All values below are estimates from a machine-learned model of what the named method would give, not calculations or measurements. Some random noise has been added.

When interstitial Ta next to interstitial Ti in diamond cubic Si (Fd-3m) is treated with ML-DFT-HSE06, the association energy (neutral defects, positive = bound) is 1.29 eV.
Applied to S on Si's site next to interstitial Zr in diamond cubic Si (Fd-3m), ML-DFT-HSE06 gives the binding energy (neutral defects, positive = bound) as about 1.7 eV.
Using ML-DFT-HSE06, we find that the interstitial detachment energy (cost of moving the added interstitial far from the cluster, all species neutral) for an interstitial Cu atom attached to the dopant-decorated vacancy AlV in diamond cubic Si is 3.0 eV.
Question: For a complex of Be incorporated on the Ge sublattice and Cr incorporated on the Ge sublattice in zinc-blende SiGe (long-range-ordered alloy), what is the association energy (positive means attraction) for neutral defects in ML-DFT-HSE06? Answer: 0.17 eV.
We consider C on Si's site next to interstitial Ta in zinc-blende SiGe (F-43m, an ordered alloy), for which the ML-DFT-HSE06 binding energy of the complex (positive means attraction) for neutral defects is 0.8 eV.
We report the ML-DFT-HSE06 association energy (> 0 is attractive) for neutral pair from neutral constituents for the Au-Ba pair (AuGe–BaSi) in zinc-blende SiGe (F4̄3m, #216, ordered alloy structure) as 1.6 eV.
ML-DFT-HSE06 predicts the pair binding energy for neutral defects (energy released on pairing) for a defect pair of a Ta dopant on a Ge site and interstitial Mn in zincblende SiGe (long-range-ordered alloy) to be about 1.6 eV.
Result for a Ru–Hf defect pair (Ru_{Ge}–Hf_{i}) in diamond-cubic Ge, ML-DFT-HSE06 level, binding energy (positive if they attract) (between neutral defects): about 1.8 eV.
With the ML-DFT-HSE06 functional, the association energy (energy released on pairing) for neutral defects for a pair made of a sodium-for-silicon substitution and a tantalum-for-silicon substitution (Na_Si–Ta_Si) in zincblende SiGe (ordered alloy phase) works out to about 1.0 eV.
